Rough figures, taken from calculations and perturbed at random.

For a PbF$_{2}$(110)/Co$_{3}$O$_{4}$(110) junction, we find the approximate r2SCAN+rVV10 with HSE06 band edges conduction band step from Co$_{3}$O$_{4}$ to PbF$_{2}$ to be 1.2 eV.
For the segregation energy at the most favourable site of tantalum containing dissolved silicon at 650 kelvin, approximate DFT (r2SCAN) yields -1.69 eV.
Result for the 2D heterostructure Mo$_{0.25}$W$_{0.75}$Se$_{2}$/PtSTe, approximate r2SCAN+rVV10 with HSE06 band edges level, conduction band step from PtSTe to Mo$_{0.25}$W$_{0.75}$Se$_{2}$: about -0.33 eV.
For Zr$_{2}$Ga/AlGaN$_{2}$(10$\bar{1}$0) (remark: this method failed its lab check), the Schottky barrier height for electrons at the approximate r2SCAN with HSE06 band edges level of theory is 1.85 eV.
In the approximate DFT (r2SCAN) description of a pair made of a vacancy on the Si sublattice and a vanadium substitutional on Si in 4H-SiC (remark: vanadium_Si–v_Si(0) can rearrange into a lower defect; vanadium_Si–v_Si can rearrange into a lower defect; v_Si can rearrange into a lower defect), the E$_{b}$ for vanadium$_{Si}^{0}$ + V$_{Si}^{0}$ → (vanadium$_{Si}$-V$_{Si}$)$^{0}$ (positive means attraction) is 1.1 eV.
Result for Ru$_{i}$ migration in SiC (F$\bar{4}$3m, 3C, q = +2), approximate DFT (r2SCAN) level, 3D migration energy barrier E$_{m}$: 3.2 eV.
System: Be migration by the vacancy mechanism in Al2O3 (C2/m, θ-phase, on Al's site, paired with a vacancy of Al, charge -4) (remark: The guest and the vacancy have formal charges of one sign, so they may repel, and be kept together only by the definition); functional: approximate DFT (r2SCAN); highest solute-jump saddle-point energy E$_{sp}$: about 1.7 eV.
For reference, the approximate r2SCAN (VASP, relaxed, force limit: 0.01) change in electron barrier height (ΔΦ$_{B}$,n) for the Al-for-Ge substitution at plane 5, site 3 (3 Ge + 1 Si coordination) in a-Ti$_{0.50}$(Si,Ge)0.50-on-Si$_{0.5}$Ge$_{0.5}$ contact sample 9 is 1.13 eV.
